Learned estimates of DFT results:

With ML-DFT-HSE06, we obtain for the (011̄2) Hf1 S2 Sr2 Te2 surface (R3̄) (from the bulk band edges) a VBM depth below vacuum of 4.86 eV.